Rough figures, taken from calculations and perturbed at random

crystal	space group	case	theory	remark	result
carborundum	No. 216	Br_i diffusion, 3C, 1+ charge state	approximate HSE	r2SCAN's barrier changed by -0.31 eV from the smaller supercell to the larger, so it may not be converged in the cell's size; In r2SCAN a form with the displaced host atom further from the guest, or the host further rearranged, lies up to 0.4 eV below the lowest compact form	3D migration barrier 1.6 eV
corundum (aluminum(III) oxide)	-	Cl_O–Ca_Al	approximate HSE	-	Eb for (Ca_Al–Cl_O)^{0} from Ca_Al^{1-} + Cl_O^{1+} (energy cost of separating the pair) 1.2 eV
o-hafnium(IV) oxide	No. 29	H_i–Vac_O	approximate HSE	-	Eb for (Vac_O–H_i)^{1-} from Vac_O^{0} + H_i^{1-} (energy cost of separating the pair) 0.8 eV
β-gallium sesquioxide	-	Ge_Ga–Ca_Ga	approximate HSE	-	Eb for neutral defects (energy cost of separating the pair) 3.79 eV